Q: What does ML-DFT (r2SCAN) give for a neutral vacant Al site in Al4 Ir5 Sc1 [P4/mmm] (aluminum chemical potential at its upper limit)?
A: The formation enthalpy is 2.60 eV.